Task: estimate the ML-HSE06 + SOC result for the Ga₀.₂₅Al₀.₇₅As/Ga₀.₃₇₅Al₀.₆₂₅As heterojunction grown on Ge(110) (remark: this method failed a lab check).
Answer: conduction band offset of Al₀.₆₂₅Ga₀.₃₇₅As with respect to Al₀.₇₅Ga₀.₂₅As 0.07 eV

Task: estimate the ML-HSE06 + SOC result for Si0.78125Ge0.21875/In0.5Al0.375Ga0.125As0.9375P0.0625 on Al0.25Ga0.75P(001) (remark: this method failed a lab check).
Answer: conduction band offset of In₀.₅Al₀.₃₇₅Ga₀.₁₂₅As₀.₉₃₇₅P₀.₀₆₂₅ with respect to Si₀.₇₈₁₂₅Ge₀.₂₁₈₇₅ 0.09 eV

Q: What does ML-HSE06 + SOC give for Si0.09375Ge0.90625/CdS on Ge(110) (remark: this method failed a lab check)?
A: The conduction band offset of CdS with respect to Si₀.₀₉₃₇₅Ge₀.₉₀₆₂₅ is -0.49 eV.

Q: What does ML-HSE06 + SOC give for the In₀.₅₆₂₅Al₀.₄₃₇₅As₀.₂₅P₀.₇₅/Cd₀.₂₅Zn₀.₇₅Se heterojunction grown on Ge(110) (remark: this method failed a lab check)?
A: The conduction band offset of Zn₀.₇₅Cd₀.₂₅Se with respect to In₀.₅₆₂₅Al₀.₄₃₇₅As₀.₂₅P₀.₇₅ is -0.31 eV.

Q: What does ML-HSE06 + SOC give for the Ga₀.₄₃₇₅In₀.₅₆₂₅As/AlSb heterojunction grown on GaSb(001) (remark: this method failed a lab check)?
A: The conduction band offset of AlSb with respect to In₀.₅₆₂₅Ga₀.₄₃₇₅As is 1.33 eV.

Q: What does ML-HSE06 + SOC give for the AlAs/Sn heterojunction grown on GaAs₀.₃₁₂₅P₀.₆₈₇₅(001) (remark: this method failed a lab check)?
A: The conduction band offset of Sn with respect to AlAs is -0.11 eV.

Task: estimate the ML-HSE06 + SOC result for AlSb/In0.5625Ga0.4375As0.5Sb0.5 on InP(110) (remark: this method failed a lab check).
Answer: conduction band offset of In₀.₅₆₂₅Ga₀.₄₃₇₅As₀.₅Sb₀.₅ with respect to AlSb -0.38 eV

Q: What does ML-HSE06 + SOC give for the Ga₀.₅In₀.₅As/GaSb₀.₃₁₂₅P₀.₆₈₇₅ heterojunction grown on GaAs(001) (remark: this method failed a lab check)?
A: The conduction band offset of GaP₀.₆₈₇₅Sb₀.₃₁₂₅ with respect to In₀.₅Ga₀.₅As is 0.68 eV.

Q: What does ML-HSE06 + SOC give for the AlAs/Hg₀.₆₂₅Zn₀.₁₈₇₅Mg₀.₁₈₇₅S heterojunction grown on MgS₀.₅Se₀.₅(110) (remark: this method failed a lab check)?
A: The conduction band offset of Hg₀.₆₂₅Zn₀.₁₈₇₅Mg₀.₁₈₇₅S with respect to AlAs is -1.20 eV.

Task: estimate the ML-HSE06 + SOC result for Hg0.125Cd0.875S/Al0.625Ga0.375As0.4375Sb0.5625 on GaAs(001) (remark: this method failed a lab check).
Answer: conduction band offset of Al₀.₆₂₅Ga₀.₃₇₅As₀.₄₃₇₅Sb₀.₅₆₂₅ with respect to Hg₀.₁₂₅Cd₀.₈₇₅S 0.97 eV

Q: What does ML-HSE06 + SOC give for CdS/In0.375Al0.625As0.6875P0.3125 on AlAs0.55Sb0.45(001) (remark: this method failed a lab check)?
A: The conduction band offset of In₀.₃₇₅Al₀.₆₂₅As₀.₆₈₇₅P₀.₃₁₂₅ with respect to CdS is 0.83 eV.

Q: What does ML-HSE06 + SOC give for the AlSb₀.₈₇₅As₀.₁₂₅/Ga₀.₃₇₅Al₀.₆₂₅Sb heterojunction grown on GaSb(001) (remark: this method failed a lab check)?
A: The conduction band offset of Al₀.₆₂₅Ga₀.₃₇₅Sb with respect to AlAs₀.₁₂₅Sb₀.₈₇₅ is 0.05 eV.

Task: estimate the ML-HSE06 + SOC result for the GaP₀.₁₈₇₅As₀.₈₁₂₅/Ga₀.₅₆₂₅Al₀.₄₃₇₅As heterojunction grown on GaAs(001) (remark: this method failed a lab check).
Answer: conduction band offset of Al₀.₄₃₇₅Ga₀.₅₆₂₅As with respect to GaAs₀.₈₁₂₅P₀.₁₈₇₅ 0.25 eV

Q: What does ML-HSE06 + SOC give for the In₀.₉₃₇₅Al₀.₀₆₂₅As₀.₃₇₅P₀.₆₂₅/Ga₀.₈₇₅In₀.₁₂₅Sb heterojunction grown on In₀.₉₃₇₅Al₀.₀₆₂₅As(110) (remark: this method failed a lab check)?
A: The conduction band offset of In₀.₁₂₅Ga₀.₈₇₅Sb with respect to In₀.₉₃₇₅Al₀.₀₆₂₅As₀.₃₇₅P₀.₆₂₅ is 0.66 eV.

Task: estimate the ML-HSE06 + SOC result for the In₀.₁₈₇₅Al₀.₃₇₅Ga₀.₄₃₇₅As/In₀.₂₅Ga₀.₇₅As₀.₁₈₇₅Sb₀.₈₁₂₅ heterojunction grown on InP(001) (remark: this method failed a lab check).
Answer: conduction band offset of In₀.₂₅Ga₀.₇₅As₀.₁₈₇₅Sb₀.₈₁₂₅ with respect to In₀.₁₈₇₅Al₀.₃₇₅Ga₀.₄₃₇₅As 0.10 eV

Q: What does ML-HSE06 + SOC give for the Hg₀.₅₆₂₅Cd₀.₄₃₇₅S₀.₆₂₅Se₀.₃₇₅/In₀.₅Al₀.₅As₀.₇₅P₀.₂₅ heterojunction grown on InP(001) (remark: this method failed a lab check)?
A: The conduction band offset of In₀.₅Al₀.₅As₀.₇₅P₀.₂₅ with respect to Hg₀.₅₆₂₅Cd₀.₄₃₇₅S₀.₆₂₅Se₀.₃₇₅ is 1.18 eV.